A fitted model's guesses for possibly hypothetical materials

## LiMn₂Cu₃Ge₂Se₈ (P1)
ML-r2SCANh results
predicted minimum direct band gap: 1.33 eV